ML estimates for possibly hypothetical materials:

With ML-r²SCAN, we obtain for BaMg15CuAg2Pd5 in P4 a lowest plasma frequency of 4.12 eV.
Calculations on CeAl6Zn3I2 in P3m1 with ML-r²SCAN yield a lowest plasma frequency of 0.79 eV.
Calculations on Sr3YMn2 in Pmc21 with ML-r²SCAN yield a lowest plasma frequency of 0.90 eV.
Calculations on Pt2RhSb in I-4m2 with ML-r²SCAN yield a lowest plasma frequency of 4.05 eV.
Calculations on ordered Ba1.2Ca0.8Pt in Aem2 with ML-r²SCAN yield a lowest plasma frequency of 1.45 eV.
With ML-r2SCAN+rVV10, we obtain for InP2S6 in R3 a lowest plasma frequency of 0.94 eV.
With ML-r²SCAN, we obtain for Y2CoSn3 in Cm a lowest plasma frequency of 1.85 eV.
Calculations on LaMnNiGe2 in I-4m2 with ML-r²SCAN yield a lowest plasma frequency of 3.30 eV.
With ML-r²SCAN, we obtain for Ta4W2Se3P3 in C2/c a lowest plasma frequency of 2.10 eV.
With ML-r²SCAN, we obtain for GaPd9Al2 in Imm2 a lowest plasma frequency of 3.66 eV.
Calculations on Y4Mn3Cu2 in C2/m with ML-r²SCAN yield a lowest plasma frequency of 1.37 eV.
Calculations on MgCuPt4Sn in P4/mmm with ML-r²SCAN yield a lowest plasma frequency of 5.52 eV.
With ML-r²SCAN, we obtain for Cr6ScIr5 in Immm a lowest plasma frequency of 2.33 eV.
With ML-r²SCAN, we obtain for Y8Sn2In in C2/m a lowest plasma frequency of 1.50 eV.
Calculations on Sc2ZnSn2 in P4/mbm with ML-r²SCAN yield a lowest plasma frequency of 2.71 eV.
Calculations on Ba2Ca4Al3Cu13Au8 in Immm with ML-r²SCAN yield a lowest plasma frequency of 2.88 eV.